Estimated by a model fitted to DFT

With ML-HSE06, we obtain for C on O's site next to O on Zr's site in monoclinic ZrO2 [P21/c] (remark: shallow levels aren't counted) a transition level below conduction band (+6/+4) of 3.69 eV. Calculations on a C–Cr defect pair (C_Sn–Cr_i) in rutile O2Sn with ML-predicted HSE06 (remark: shallow levels aren't counted) yield a transition level below conduction band (+2/+1) of 0.6 eV. With ML-predicted HSE06, we obtain for a La–Re defect pair (LaW–ReW) in 2H-S2W [No. 194] (remark: shallow levels aren't counted) a transition level below conduction band (0/-1) of 1.02 eV. Calculations on an Y–vacancy defect pair (YSi–VO) in low quartz (O2Si) with ML-predicted HSE06 (remark: shallow levels aren't counted) yield a transition level below conduction band (+2/+1) of 7.74 eV. Calculations on a Be–N defect pair (Be_Si–N_i) in 3C-CSi [No. 216] with ML-estimated HSE06 (remark: shallow levels aren't counted) yield a transition level below conduction band (+1/0) of 1.48 eV. Calculations on W on Hf's site next to interstitial Li in monoclinic HfO2 [P21/c] with estimated HSE06 (remark: shallow levels aren't counted) yield a transition level below conduction band (+3/+2) of 3.06 eV. With ML-HSE06, we obtain for Si on B's site next to interstitial Mn in cubic BAs [F-43m] (remark: shallow levels aren't counted) a transition level below conduction band (+2/+1) of 1.07 eV. With surrogate HSE06, we obtain for C on Y's site next to Hf on Y's site in cubic Y2O3 [Ia-3] (remark: shallow levels aren't counted) a transition level below conduction band (+2/0) of 1.77 eV. Calculations on a Ge–vacancy defect pair (GeIn–VIn) in zinc-blende InP [No. 216] with ML-predicted HSE06 (remark: shallow levels aren't counted) yield a transition level below conduction band (-1/-2) of 0.6 eV. With ML-estimated HSE06, we obtain for a B–Si defect pair (BAl–SiN) in wurtzite AlN (remark: shallow levels aren't counted) a transition level below conduction band (+3/+2) of 4.13 eV. With ML-HSE06, we obtain for a Ca–Na defect pair (Ca_Zr–Na_i) in monoclinic ordered Hf0.5Zr0.5O2 [No. 7] (an ordered alloy) (remark: shallow levels aren't counted) a transition level below conduction band (-1/-3) of 0.06 eV. With surrogate HSE06, we obtain for a Br–Ti defect pair (BrO–TiMg) in periclase (MgO) (remark: shallow levels aren't counted) a transition level below conduction band (+2/+1) of 2.34 eV. With ML-estimated HSE06, we obtain for a Co–H defect pair (Co_Si–H_i) in Si-I (remark: shallow levels aren't counted) a transition level below conduction band (+1/0) of 1.09 eV. With ML-predicted HSE06, we obtain for a Sc–C defect pair (Sc_Ga–C_i) in hexagonal GaN (remark: shallow levels aren't counted) a transition level below conduction band (+1/0) of 1.41 eV. With ML-HSE06, we obtain for a S–K defect pair (S_As–K_i) in zinc-blende AsGa (remark: shallow levels aren't counted) a transition level below conduction band (+2/0) of 0.21 eV. With surrogate HSE06, we obtain for an Al–C defect pair (AlSi–CO) in tetragonal O4SiZr [No. 141] (remark: shallow levels aren't counted) a transition level below conduction band (+1/0) of 3.12 eV. Calculations on a Se–Zr defect pair (SeO–ZrAl) in alpha-Al2O3 with ML-estimated HSE06 (remark: shallow levels aren't counted) yield a transition level below conduction band (-1/-2) of 0.13 eV.